# Machine-learning estimates for known or invented materials (not simulated directly)

compound & space group & theory & result \\
\hline
As₃BeK₃Zn₂ & P4/nmm, no. 129 & ML-r²SCAN+rVV10 & in-plane (ab) hole effective mass 0.41 mₑ \\
Au₅Ru₆Sn & Immm, no. 71 & ML-r2SCAN & absorption cross section per particle volume (C_abs/V) for a small sphere immersed in water, 400 to 700 nm 13.3 μm²/μm³ \\
AsBaSn₂ & C2/m, no. 12 & ML-r²SCAN+rVV10 & product of resistivity and electron mean free path along the most favourable axis 25.3 ×10⁻¹⁶ Ω m² \\
BeNa₂TbTe₄ & R3, no. 146 & ML-r²SCAN+rVV10 & mean atomic volume 29.9 Å^3/atom \\
Rb4Tl4TeO3 & Pnma & ML-r²SCAN+rVV10 & ΔEf with SOC -0.96 eV per atom \\
Au₃CuPt₂Y₃ & P4/mmm, no. 123 & ML-r2SCAN & g(EF) 0.445 per eV per atom \\
ClLi & Fm3̄m, no. 225 & ML-r2SCAN & birefringence Δn 0.000 \\
CdGdO₇P₂ & P1̄, no. 2 & ML-r2SCAN & cohesive energy with SOC 5.56 eV per atom \\